Properties predicted by machine learning (not simulated directly).

We ran ML-r²SCAN on NbTa2Gd4La2B2N7 (No. 8) and found that its states at Fermi level is 0.25 per eV per atom.
When Rh12YLa16Ca6 (No. 5) is calculated with ML-r²SCAN, the permittivity at 633 nm (ε1) is 0.
When Fe4MnBaO8 (No. 216) is calculated with ML-r2SCAN+U, the distance to the next valence band of its spin is 0.01 eV.
When SnBe2SiN4 (No. 82) is calculated with ML-HSE, the estimated least direct gap is 4.0 eV.
We ran ML-r²SCAN on ordered Ti2In0.5Ga2.5 (No. 65) and found that its reflectance (633 nm) is 50 %.
When Zn4Cu2Ni5Pd5 (Pbam) is calculated with ML-r²SCAN, the interband ε2 (1.5 eV) is 26.
We ran ML-r2SCAN shifted to the HSE06 gap on strontium uranate (No. 12) and found that its estimated onset above band gap is 0.28 eV.
We ran ML-r2SCAN+rVV10 shifted to the HSE06 gap on Sr2Te3As3Cl3O13 (No. 2) and found that its onset of direct absorption at 10 per μm is 4.9 eV.